Approximate values from a learned model for known or invented materials.

Ir₂Bi₅As (No. 12) by ML-DFT (r2SCAN) -> shear modulus 16.9 GPa
non-crystalline Sc₃₃.₆Al₁₁.₂O₃₀.₉N₂₄.₃ by ML-r2SCAN+rVV10 (remark: a learned potential made the glass) -> density 3.65 g/cm³
LiPrSn (P63mc), Pr and Sn on each other's sites, charge: 0 by ML-DFT (r2SCAN) -> energy to exchange two nearby atoms 4.27 eV
TlCu₃In₇Te₁₂I (No. 146) by ML-r2SCAN+rVV10 -> shear modulus 13.2 GPa
Cu3SmRuO6 (R-3c), at 300 K by ML-DFT (r2SCAN) -> isotopically pure lattice thermal conductivity 4.4 W/(m K)
Ge₂ON₂ (No. 36), point defect N_Ge by ML-r2SCAN with HSE06 band edges (remark: further charges may be stable) -> transition level above valence band (+1/0) 1.98 eV
Lu₂ZrO₅ (No. 1) by ML-DFT (r2SCAN) -> electron effective mass 0.94 electron masses
LaLu3S6 (C2/m), (11-2) surface by ML-DFT (r2SCAN) -> ionization energy 5.85 eV
interface of LaScO₃ with KTa₀.₅Sb₀.₅O₃, coherently strained to (001)-oriented LaScO₃ by an ML model of a dielectric-dependent hybrid + spin-orbit coupling (remark: this method failed a lab check) -> hole barrier from the first layer into the second 0.24 eV
AlRuF₆ (No. 12) by ML-DFT (r2SCAN) -> formation energy -2.81 eV per atom
Zn0.1875Mg0.8125Se/Al0.3125Ga0.6875Sb on Zn0.875Cd0.125Se(001) by ML-HSE06 + spin-orbit coupling (remark: this method failed a lab check) -> electron barrier from the first layer into the second 0.00 eV
Sr₃P₂ (No. 164) by ML-r2SCAN+rVV10 -> bulk modulus 36.8 GPa